# Estimates from a network trained on simulations for possibly hypothetical materials (not simulated directly)

We ran ML-DFT-HSE06 on Co4Ni5Zn (space group Cmmm) and found that its estimated band gap is 0.0 eV.
When CsInSb2As2 (space group C2) is calculated with ML-DFT-HSE06, the estimated band gap is 1.4 eV.